Approximate values from a learned model for possibly hypothetical materials (not first-principles results).

| formula | space group | theory | remark | result |
|---|---|---|---|---|
| RaCs₇I₈F₄(112) surface | C2/m | ML-DFT (r2SCAN) | - | ionization energy 5.07 eV |
| I41/amd YSi2(001) on F-43m CdSe(110) | - | ML-r²SCAN+rVV10 with HSE06 band edges | this method failed a lab check | electron barrier -0.04 eV |
| interface of β-Al₁.₅In₀.₂₅Ga₀.₂₅O₃ with β-AlGaO₃, (−201) orientation, at the in-plane lattice constant of β-AlIn₀.₂₅Ga₀.₇₅O₃ | - | an ML model of a dielectric-dependent hybrid + spin-orbit coupling | this method failed a lab check | hole barrier from the first layer into the second 0.03 eV |
| double perovskite PtNiLa₂O₆ | - | ML-r²SCAN+U | without LO-TO splitting | top optical phonon 640 cm-1 |